Estimates, from a fitted model

For each compound: ML-estimated band-gap energy [eV]; ML-estimated bulk modulus [GPa]
BaTe0.94S0.06 is 3.1 34
K6Rb6Ag3P5 is 1.2 19
Cd0.8Ga2.1Ag0.1Te3.76O0.24 is 1.3 34
B4CrS9Sb is 1.9 24
GaBaBSe4 is 3.0 33
Lu0.36Ho0.64VO4 is 3.7 140
GdNi2S4 is 0.78 90
CuIn0.67Zn0.33Se2 is 1.1 59
La0.41Bi1.59S3 is 0.9 49
GdBa2SbTe5 is 1.1 33
YAgGeTe4 is 0.58 31
Pb0.4Sn0.6Se is 0.20 51
AlIn5Sb6 is 0.50 49
Y1.9Sr0.1Pd2O7 is 1.4 200
KGe5FeO12 is 3.2 74
RbPrS1.5Se0.5 is 3.2 41